Surrogate-model predictions

## ordered Hf0.5Zr0.5O2 (Pc), V_Hf-La_Hf pair, ordered alloy structure
ML-predicted HSE results
remark: shallow levels aren't counted
transition level above valence band (-2/-3): 1.91 eV

## Ge (Fd-3m), Mo migration by the interstitial mechanism, diamond-cubic, charge +2
surrogate HSE results
migration barrier: 1.09 eV

## yttrium fluoride (YF3) (Pnma), bismuth hopping between interstitial positions, orthorhombic, +3 charge state
ML-HSE results
migration barrier: 1.66 eV

## anatase titanium dioxide, Sc_Ti-Al_Ti pair
ML-estimated HSE results
binding energy (positive if they attract) (Al_Ti(0) + Sc_Ti(0) → Al_Ti–Sc_Ti(0)): 0.69 eV

## zinc-blende indium phosphide, Mn_In-As_In pair
ML-estimated HSE results
remark: shallow levels aren't counted
transition level below conduction band (+2/+1): 1.34 eV

## aluminum nitride (AlN) (P6_3mc), titanium hopping between interstitial positions, wurtzite, +4 charge state
ML-predicted r²SCAN results
migration barrier: 2.23 eV

## ZnS (F-43m), Si migration by the interstitial mechanism, zinc-blende, charge +4
ML-r²SCAN results
migration barrier: 2.09 eV

## baddeleyite-type hafnium oxide, Y_Hf-In_Hf pair
ML-HSE results
binding energy (positive if they attract) (In_Hf(0) + Y_Hf(0) → In_Hf–Y_Hf(0)): 1.06 eV

## IGZO (InGaZnO4) (P2/m), Zn_Ga-Lu_In pair, ordered alloy structure
ML-HSE results
binding energy (positive if they attract) (Lu_In(0) + Zn_Ga(+1) → Lu_In–Zn_Ga(+1)): 0.13 eV

## 4H-SiC (P63mc), interstitial Be next to interstitial O
ML-HSE results
binding energy (positive if they attract) (Be_i(+2) + O_i(0) → Be_i–O_i(+2)): 1.47 eV

## B1 magnesium oxide, S_O-S_O pair
ML-HSE results
binding energy (positive if they attract) (Fermi level at the conduction band's bottom): 0.07 eV

## 2H-tungsten diselenide, Nb_W-La_W pair
estimated HSE results
remark: shallow levels aren't counted
transition level above valence band (+1/0): 0.09 eV